Estimated by a model fitted to DFT

monoclinic hafnia, Sr_{Hf}-K_{i} associate / ML-DFT-HSE06 / binding energy (energy released on pairing) for neutral defects: 4.76 eV
BN [F-43m], Cr migration by the interstitial mechanism, zinc-blende, charge +2 / estimated DFT-r2SCAN / migration barrier: 2.44 eV
monoclinic ZrO2 [P21/c], Be on Zr's site next to a vacancy of O / estimated DFT-HSE06 / binding energy (energy released on pairing) for (Be_{Zr}–V_{O})²⁻ from Be_{Zr}²⁻ + V_{O}⁰: 0.25 eV
zircon-type hafnium orthosilicate, C_{O}-H_{i} associate / surrogate DFT-HSE06 / binding energy (energy released on pairing) for E_F at midgap: 3.02 eV
SiC [P63mc], Hf migration by the vacancy mechanism, 4H, on C's site, paired with a vacancy of C, charge -1 / estimated DFT-r2SCAN / migration barrier: 4.42 eV
corundum (aluminum oxide), Cd_{Al}-Ti_{Al} associate / ML-DFT-HSE06 / binding energy (energy released on pairing) for (Cd_{Al}–Ti_{Al})⁰ from Cd_{Al}⁻ + Ti_{Al}⁺: 0.67 eV
wurtzite AlN [P63mc], As on N's site next to B on Al's site / ML-estimated DFT-HSE06 / binding energy (energy released on pairing) for (As_{N}–B_{Al})⁺ from As_{N}⁺ + B_{Al}⁰: 1.4 eV
anatase TiO2 [I41/amd], F on O's site next to Li on Ti's site / ML-predicted DFT-HSE06 (remark: shallow levels aren't counted) / (0/+) level relative to the valence band maximum: 1.19 eV
cubic indium(III) phosphide [F-43m, #216], As_{In}-V_{In} associate / ML-estimated DFT-HSE06 / binding energy (energy released on pairing) for (As_{In}–V_{In})⁻ from As_{In}⁺ + V_{In}²⁻: 1.47 eV
c-indium(III) oxide, S_{O}-Na_{i} associate / ML-DFT-HSE06 / binding energy (energy released on pairing) for E_F at the CBM: 0.06 eV
low quartz (silicon dioxide), As_{O}-Br_{O} associate / ML-estimated DFT-HSE06 (remark: shallow levels aren't counted) / (0/+) level relative to the valence band maximum: 2.92 eV
hexagonal lanthana, C_{La}-F_{O} associate / surrogate DFT-HSE06 (remark: shallow levels aren't counted) / (4−/2−) level relative to the valence band maximum: 4.19 eV